At the ML-r²SCAN+rVV10 with HSE06 band edges level, cubic CaSe(100) on tetragonal HgCdTe₂(100) [zincblende (110)] shows a valence-band offset (film minus the substrate) of -0.67 eV.

According to ML-r²SCAN+rVV10 with HSE06 band edges, cubic NaBr(100) on rhombohedral B(11-20) has a valence-band offset (film minus the substrate) of -3.66 eV.

At the ML-r²SCAN+rVV10 with HSE06 band edges level, hexagonal BN(0001) on hexagonal CuScO₂(11-20) shows a valence-band offset (film minus the substrate) of -1.95 eV.

At the ML-r²SCAN+rVV10 with HSE06 band edges level, cubic K₂O(111) on rhombohedral Ga₂O₃(10-11) shows a valence-band offset (film minus the substrate) of 3.75 eV.

At the ML-r²SCAN+rVV10 with HSE06 band edges level, hexagonal MoS₂(0001) on orthorhombic Ca₃VN₃(010) shows a valence-band offset (film minus the substrate) of -0.55 eV.

At the ML-r²SCAN+rVV10 with HSE06 band edges level, rhombohedral RbHoS₂(10-14) on trigonal SiO₂(10-11), coincidence cell 2 (remark: 4f levels left out) shows a valence-band offset (film minus the substrate) of 3.20 eV.

At the ML-r²SCAN+rVV10 with HSE06 band edges level, hexagonal MoTe₂(0001) on hexagonal Zr₂N₂S(0001) shows a valence-band offset (film minus the substrate) of 0.38 eV.

At the ML-r²SCAN+rVV10 with HSE06 band edges level, orthorhombic BaH₂(100) on cubic CdS(110) shows a valence-band offset (film minus the substrate) of -0.17 eV.